Crystal; Theory; Free energy of solute segregation to grain boundaries [eV]
S in Al at 400 K; ML-r²SCAN; -1.1
Rh host with N solute at T = 800 K; ML-r²SCAN; -0.9